Surrogate-model predictions

Task: estimate the estimated r²SCAN+rVV10 result for rhombohedral strontium cyanamide (01-12) on a cubic YNiSb(110) substrate.
Answer: work of separation 1.06 J/m2

Q: What does estimated r²SCAN+rVV10 give for tetragonal yttrium tetraboride (100) on a monoclinic Ni3Sn4(100) substrate?
A: The work of separation is 2.61 J/m2.

Q: What does estimated r²SCAN+rVV10 give for the divanadium carbide (111)/molybdenum(110) interface (remark: this method has passed no lab check, and failed one on pairs that react)?
A: The work of separation is 4.52 J/m2.

Task: estimate the estimated r²SCAN+rVV10 result for hexagonal yttrium diboride (10-11) on a cubic thorium mononitride (100) substrate.
Answer: work of separation 1.72 J/m2

Q: What does estimated r²SCAN+rVV10 give for tetragonal NbIr(101) on a trigonal CaZn2As2(0001) substrate (remark: this method failed a lab check: work of separation)?
A: The work of separation is 2.03 J/m2.

Task: estimate the estimated r²SCAN+rVV10 result for gallium selenide (0001) [P-6m2] on a rhombohedral yttrium oxyfluoride (01-12) substrate.
Answer: work of separation 0.43 J/m2

Task: estimate the estimated r²SCAN+rVV10 result for Fm-3m Ag(100) on Pmmn Cu3Al(021).
Answer: work of separation 2.25 J/m2

Task: estimate the estimated r²SCAN+rVV10 result for orthorhombic zinc monoarsenide (100) on a trigonal magnesium iodide (0001) substrate.
Answer: work of separation 0.17 J/m2